Fe₃In₅O₁₂ (Ia3̄d) | ML-DFT (r2SCAN) | valence-band hole effective mass 7 m0
TiAg2Al5 (P4/mmm) | ML-DFT (r2SCAN) | enthalpy of formation -0.2 eV atom⁻¹
Ca₅Mg₄Au (P4/mmm) | ML-DFT (r2SCAN) | B_0 30 GPa
Ba₂UNpO₆ (P1̄), U_Ba + Ba_U antisite pair, charge: 0 | ML-DFT (r2SCAN) | defect formation energy E_form of a closely spaced antisite pair 2.9 eV
In₀.₇₅Ga₀.₂₅As₀.₈₁₂₅Sb₀.₁₈₇₅/In₀.₈₁₂₅Al₀.₁₂₅Ga₀.₀₆₂₅As (substrate: GaSb(001)) | ML-HSE06 with spin–orbit coupling (remark: this method failed a lab check) | valence band step from In₀.₈₁₂₅Al₀.₁₂₅Ga₀.₀₆₂₅As to In₀.₇₅Ga₀.₂₅As₀.₈₁₂₅Sb₀.₁₈₇₅ 0.2 eV
ZnₓCd₁₋ₓTe (x = 0.1875)/CdₓMg₁₋ₓTe (x = 0.8125) (substrate: In₀.₈₁₂₅Al₀.₁₈₇₅Sb(001)) | ML-HSE06 with spin–orbit coupling (remark: this method failed a lab check) | valence band step from Cd₀.₈₁₂₅Mg₀.₁₈₇₅Te to Zn₀.₁₈₇₅Cd₀.₈₁₂₅Te 0.1 eV
ZrBaTiOx glass (Zr:Ba:Ti = 75:17:8) | ML-DFT (r2SCAN) (remark: a learned potential made the glass) | static relative permittivity 21
BaNbAsO₆ (P312) | ML-DFT (r2SCAN) | m_e* 0.8 m0